| compound | functional | remark | hole barrier from the first layer into the second [eV] |
|---|---|---|---|
| In0.5Ga0.5As0.0625Sb0.9375/In0.8125Ga0.1875As0.875Sb0.125 on In0.625Al0.375As(001) | ML-HSE06 + spin-orbit coupling | this method failed a lab check | 0.69 |
| GaAs0.6875Sb0.3125/In0.5Ga0.5As0.625P0.375 on GaAs(110) | ML-HSE06 + spin-orbit coupling | this method failed a lab check | 0.47 |